Machine-learning estimates, not calculations

Formula & Method & Remark & Ideal work of separation [J m⁻²] \\
\hline
cubic Ti$_{2}$C(100)/cubic CoSi(100) interface & ML-r2SCAN+rVV10 & - & 3.9 \\
La(001)/SiC(11$\bar{2}$0) (4H type) & ML-r2SCAN+rVV10 & this method failed its lab check & 2.9 \\
hexagonal TaB$_{2}$(10$\bar{1}$1)/C15 HfMo$_{2}$(110) interface & ML-r2SCAN+rVV10 & - & 4.4 \\
rhombohedral Ga₃PO₇(112̄0)/cubic Rb₂PtCl₆(100) & ML-r2SCAN+rVV10 & - & 0.4 \\
RuAl(110)/TaN(10$\bar{1}$0) (tungsten carbide type) & ML-r2SCAN+rVV10 & this method has passed no lab check, and failed one on pairs that react & 2.9 \\
tetragonal Sn(101)/α-Pt$_{2}$Si(100) interface & ML-r2SCAN+rVV10 & - & 2.1 \\
cubic TmAu(110)/hexagonal ZnO(10$\bar{1}$0) interface & ML-r2SCAN+rVV10 & this method failed a lab check: work of separation & 2.4 \\
hexagonal Nb$_{2}$GaC(0001)/loellingite FeAs$_{2}$(001) interface & ML-r2SCAN+rVV10 & this method failed a lab check: work of separation & 4.5 \\
trigonal Ag$_{2}$F(01$\bar{1}$1)/orthorhombic CoGe$_{2}$(110) interface & ML-r2SCAN+rVV10 & - & 1.5 \\
hexagonal Tc(0001)/monoclinic Cu$_{2}$GeS$_{3}$(010) interface & ML-r2SCAN+rVV10 & this method failed a lab check: work of separation & 2.8 \\
P63/mmc Ti2AlN(0001) on P-3m1 BaMg2Bi2(0001) & ML-r2SCAN+rVV10 & this method failed a lab check: work of separation & 2.2 \\
Sr(001)/Ti-ended 211 MAX-structured Ti$_{2}$AlN(0001) & ML-r2SCAN+rVV10 & this method has passed no lab check, and failed one on pairs that react & 1.8 \\
hexagonal Pd$_{2}$Si(0001)/orthorhombic InGaN$_{2}$(010) [wurtzite (10-10)] interface & ML-r2SCAN+rVV10 & this method failed a lab check: work of separation & 2.7 \\
orthorhombic KNbO$_{3}$(010)/trigonal Si$_{3}$N$_{4}$(10$\bar{1}$0) interface & ML-r2SCAN+rVV10 & - & 2.4 \\
Sb(0001) on LiTaO3(11−20) (lithium niobate structure) & ML-r2SCAN+rVV10 & this method failed a lab check: a work of adhesion's change between two substrates & 0.3 \\
tetragonal AgTcO$_{4}$(101)/tetragonal CsN$_{3}$(100) interface & ML-r2SCAN+rVV10 & - & 0.6 \\
Cu(111)/ruthenium diboride-structured OsB$_{2}$(110) & ML-r2SCAN+rVV10 & this method has passed no lab check, and failed one on pairs that react & 3.4 \\
Fm-3m Th(100) on Pm-3m YMg(110) & ML-r2SCAN+rVV10 & - & 1.9 \\
AuCu3-type TmIn$_{3}$(110)/hexagonal TaSi$_{2}$(10$\bar{1}$1) interface & ML-r2SCAN+rVV10 & - & 2.4 \\
MAX-phase Ti$_{2}$AlN(0001)/orthorhombic CoB(110) interface & ML-r2SCAN+rVV10 & - & 5.3 \\
tetragonal TiAl(001)/α-Pt$_{2}$Si(101) interface & ML-r2SCAN+rVV10 & - & 4.2 \\
P-3m1 Nd2O3(0001) on Fd-3m C(111) & ML-r2SCAN+rVV10 & - & 1.9 \\
Ba(110)/Al-ended γ-LiAlO2-structured LiAlO$_{2}$(101) & ML-r2SCAN+rVV10 & this method failed a lab check: a work of adhesion's change between two substrates & 1.6 \\
fcc Rh(100)/orthorhombic ZrSi(010) interface & ML-r2SCAN+rVV10 & - & 6.2 \\
Pm-3m CoGa(110) on Immm Nb3B4(101) & ML-r2SCAN+rVV10 & - & 3.7 \\
hexagonal YCu$_{5}$(0001)/zinc-blende AlSb(111)B interface & ML-r2SCAN+rVV10 & this method failed a lab check: work of separation & 2.3 \\
hexagonal Zn(0001)/cubic YZn(111) interface & ML-r2SCAN+rVV10 & - & 2.2 \\
P63/mmc TaS2(0001) on Fmmm Rb2P3(001) & ML-r2SCAN+rVV10 & this method failed a lab check: work of separation & 0.6 \\
Pnma CoB(210) on P4/nmm Bi2OS2(001) & ML-r2SCAN+rVV10 & this method failed a lab check: work of separation & 1.2 \\
zinc-blende AlSb(100)/marcasite-type OsSb$_{2}$(110) interface & ML-r2SCAN+rVV10 & - & 1.2 \\
tetragonal BaCu$_{2}$O$_{2}$(001)/hexagonal WSe$_{2}$(0001) interface & ML-r2SCAN+rVV10 & - & 0.6 \\
CoAl(110) on YVO4(100) (zircon structure) & ML-r2SCAN+rVV10 & this method failed a lab check: a work of adhesion's change between two substrates & 1 \\